These calculated values have been blurred a little, so none is exact

formula & symmetry & system & theory & remark & result \\
\hline
4H-silicon carbide & - & P$_{Si}$-F$_{C}$ & approximate hybrid DFT (HSE06) & - & transition level ε(2+/+) measured down from the CBM 0.8 eV \\
silicon & - & C$_{i}$-Te$_{Si}$ & approximate hybrid DFT (HSE06) & the host may rearrange around Te_Si–C_i(+1) & transition level ε(2+/+) measured down from the CBM 1.05 eV \\
wurtzite BeO & P63mc & B on Be's site next to a vacancy of Be & approximate hybrid DFT (HSE06) & - & transition level ε(−/3−) measured down from the CBM 0.97 eV \\
tetragonal germanium dioxide & - & V$_{Ge}$-Sb$_{Ge}$ & approximate hybrid DFT (HSE06) & the host may rearrange around Sb_Ge–v_Ge(+3); a lower state of Sb_Ge–v_Ge(+3) may be missing; the host may rearrange around Sb_Ge–v_Ge(+1) & transition level ε(3+/+) measured down from the CBM 3.2 eV \\
ferroelectric orthorhombic hafnium oxide & - & Mg$_{Hf}$-F$_{O}$ & approximate hybrid DFT (HSE06) & the host may rearrange around F_O–Mg_Hf(+1) & transition level ε(+/−) measured down from the CBM 5.28 eV \\
quartz (silica) & P3$_2$21, trigonal & Ga$_{Si}$-Ga$_{Si}$ & approximate hybrid DFT (HSE06) & - & transition level ε(0/−) measured down from the CBM 6.63 eV \\
monoclinic zirconia & P2$_1$/c, monoclinic & N$_{O}$-La$_{Zr}$ & approximate hybrid DFT (HSE06) & the host may rearrange around La_Zr–N_O(+5); La_Zr–N_O(+5) may not be converged; the host may rearrange around La_Zr–N_O(+4) & transition level ε(5+/4+) measured down from the CBM 4.68 eV \\
rhombohedral perovskite lanthanum aluminate & - & V$_{La}$ & approximate hybrid DFT (HSE06) & - & transition level ε(2+/+) measured down from the CBM 4.59 eV \\
cubic yttrium oxide & Ia$\bar{3}$, cubic & Si$_{Y}$-Al$_{Y}$ & approximate hybrid DFT (HSE06) & the host may rearrange around Al_Y–Si_Y(+3) & transition level ε(3+/2+) measured down from the CBM 4.95 eV \\
gallium nitride & - & F$_{i}$-Be$_{Ga}$ & approximate hybrid DFT (HSE06) & Be_Ga–F_i can rearrange into a lower defect & transition level ε(−/2−) measured down from the CBM 1.41 eV \\
zinc oxide & - & S$_{O}$-Li$_{Zn}$ & approximate hybrid DFT (HSE06) & - & transition level ε(+/−) measured down from the CBM 1.6 eV \\
hexagonal La2O3 & P-3m1 & N on O's site next to N on O's site & approximate hybrid DFT (HSE06) & a level of N_O–N_O may be missing & transition level ε(3+/2+) measured down from the CBM 3.12 eV \\
cubic Sc2O3 & Ia-3 & interstitial H next to interstitial H & approximate hybrid DFT (HSE06) & - & transition level ε(0/2−) measured down from the CBM 1.52 eV \\
aluminum nitride & - & Si$_{Al}$-O$_{N}$ & approximate hybrid DFT (HSE06) & - & transition level ε(0/−) measured down from the CBM -0.2 eV \\
IGZO & P2/m, monoclinic & V$_{O}$-Mg$_{Zn}$, chemically ordered alloy & approximate hybrid DFT (HSE06) & - & transition level ε(2+/0) measured down from the CBM 0.37 eV \\
HfSiO4 & I41/amd & B on Si's site next to Si on Hf's site & approximate hybrid DFT (HSE06) & - & transition level ε(0/−) measured down from the CBM 6.09 eV \\